Estimates, from a fitted model

For each compound: ML-estimated elastic constant C12 [GPa]; ML-estimated volume modulus [gigapascals]; ML-estimated Young modulus [GPa]; ML-estimated Debye characteristic temperature [K]; ML-estimated formation enthalpy [eV/atom]
B₂HoNNi₂ = 154, 205, 230, 434, -0.78
KSiClO5 = 23.7, 33.9, 49, 378, -1.42
MnPt₂Sb = 142, 147, 79, 167, -0.48
Pr2Ti2O7 = 123, 169, 220, 500, -3.62
Al₀.₈Co₆.₃₂Mo₀.₀₇₀₄W₀.₈₀₉₆ = 167, 209, 270, 460, -0.09